Calculated results with some random noise added

Formula & Space group & Case & Theory & Remark & Result \\
\hline
bulk hexagonal BN & - & C replacing a N atom beside C substituting for B & approximate HSE06 & - & (+1/0) level measured from the valence band maximum 0.6 eV \\
monoclinic HfO2 & - & Ti on Hf's site next to a vacancy of Hf & approximate HSE06 & the host may rearrange around Ti_Hf–v_Hf(-2); Ti_Hf–v_Hf(-4) may not be converged; Ti_Hf–v_Hf can rearrange into a lower defect & transition level below conduction band (-2/-4) 3.54 eV \\
monoclinic ZrO2 & P21/c & Al_Zr-Ca_Zr pair & approximate HSE06 & the host may rearrange around Al_Zr–Ca_Zr(0); the host may rearrange around Ca_Zr(0) & charge-conserving binding energy for Al_Zr(0) + Ca_Zr(0) → Al_Zr–Ca_Zr(0) 1.38 eV \\
α-quartz SiO2 & - & Al_Si-Ge_Si complex & approximate HSE06 & - & reaction energy gain for Al_Si(-1) + Ge_Si(0) → Al_Si–Ge_Si(-1) -0.15 eV \\
alpha-Al2O3 & R-3c & Hf substituting for Al paired with an Al vacancy & approximate HSE06 & v_Al can rearrange into a lower defect & complex binding energy with E_F at mid-gap 1.78 eV \\
wurtzite GaN & P63mc & lithium replacing a gallium atom beside indium at a gallium site & approximate HSE06 & - & charge-conserving binding energy for In_Ga(0) + Li_Ga(0) → In_Ga–Li_Ga(0) 0.15 eV \\
bixbyite Y2O3 & - & nearest-neighbor pair of N replacing an O atom and Al substituting for Y & approximate HSE06 & - & binding energy (Fermi level at mid-gap) 0.27 eV \\
YF3 & Pnma & 0 state of interstitial Zn, orthorhombic & approximate HSE06 & - & migration barrier (along [0 1 0]) 0.53 eV \\
Hf0.5Zr0.5O2 in hafnia's polar orthorhombic form, with Hf and Zr in alternate (001) planes & - & Ag_int [+1] & approximate HSE06 & - & hopping barrier for long-range diffusion (along [1 0 0]) 1.66 eV \\
Ge-I & - & nearest-neighbor pair of the Ge vacancy and S replacing a Ge atom & approximate HSE06 & - & binding energy of the pair in charge state -1 2.45 eV \\
wurtzite ZnO & - & Al_Zn-S_O complex & approximate HSE06 & - & reaction energy gain for Al_Zn(+1) + S_O(0) → Al_Zn–S_O(+1) -0.38 eV \\
4H-SiC & P63mc & one C atom in place of a host Si atom with substitutional F on the C site as its nearest neighbour & approximate HSE06 & - & energy of the +3/+2 transition above the valence band top 1.02 eV \\